formula & space group & system & theory & remark & result \\
\hline
Th2PtH2 & I4/mmm & (101) surface & ML-r2SCAN & - & work function Φ 3.09 eV \\
amorphous K$_{79}$N$_{21}$ & - & - & ML-r2SCAN & a learned potential made the glass & E$_{form}$ -0.38 eV/atom \\
rubidium erbium molybdenum oxide (RbErMo$_{2}$O$_{8}$) & C2/c & neutral vacancy on the oxygen sublattice, O-rich chemical potentials & ML-r2SCAN & - & energy of formation 4.69 eV \\
In0.375Al0.625P/In0.1875Al0.8125As0.875P0.125 on In0.25Al0.75As(001) & - & - & ML-HSE06+SOC & this method failed a lab check & barrier height for electrons going from In$_{0.375}$Al$_{0.625}$P to In$_{0.1875}$Al$_{0.8125}$As$_{0.875}$P$_{0.125}$ 0.20 eV \\
strontium copper thorium selenide (Sr$_{2}$Cu$_{2}$ThSe$_{5}$) & C2/m & - & ML-r2SCAN+rVV10 & - & ΔE$_{f}$ -1.63 eV/atom \\
Pt(001) deposited on ZnTiO$_{3}$(0001) & - & - & ML-r2SCAN+rVV10 & this method failed a lab check & interface separation energy 1.26 J/m^2 \\
PbMg$_{2}$GeN$_{4}$ (010) & Pmn2$_{1}$ & - & ML-r2SCAN & - & ionization potential (IP) 4.95 eV \\
NaBr(110)/ZnAl$_{2}$O$_{4}$(110) heterojunction & - & - & ML-r2SCAN+rVV10 with HSE06 band edges & - & barrier height for holes going from NaBr to ZnAl$_{2}$O$_{4}$ 0.30 eV \\
amorphous Hf$_{0.82}$Al$_{0.15}$Zr$_{0.03}$O$_{1.15}$N$_{0.52}$ & - & - & ML-r2SCAN+rVV10 & a learned potential made the glass & E$_{form}$ -3.01 eV/atom \\
yttrium zinc arsenide (YZn$_{3}$As$_{3}$) & Ama2 & neutral vacancy on the zinc sublattice, Zn-rich chemical potentials & ML-r2SCAN & - & energy of formation 0.94 eV \\
Nb$_{4}$SbS$_{8}$ & Pmma & - & ML-r2SCAN+rVV10 & - & ΔE$_{f}$ -1.14 eV/atom \\
Sc5FeCoNi6Ir3 & P4mm & (001) surface & ML-r2SCAN & - & surface formation energy 2.10 J/m^2 \\
TiAg5Hg & Pmma & - & ML-r2SCAN & - & estimated E$_{g}$ 0.00 eV \\
calcium magnesium sulfide (CaMgS$_{2}$) & Cmcm & - & ML-r2SCAN & - & static dielectric constant κ 12.1 \\
CaVSb$_{2}$O$_{8}$ & Cmmm & pair of Ca_Sb and Sb_Ca antisite defects, charge: 0 & ML-r2SCAN+U & - & formation energy of a close antisite pair 2.03 eV \\
AcMoO$_{4}$F (011) & P2$_{1}$/c & from the bulk band edges & ML-r2SCAN & - & ionization potential (IP) 7.75 eV \\